Machine-learning estimates, not calculations

bixbyite diindium trioxide, vacancy–vacancy defect pair (V_In–V_In) / surrogate HSE06 / Eb (EF at midgap, energy cost of separating the pair) 1.31 eV
2H-tungsten(IV) selenide [#194], Cl–Si defect pair (Cl_i–Si_W) / ML-predicted HSE06 (remark: shallow levels aren't counted) / (1-/0) acceptor level above the valence band 0.28 eV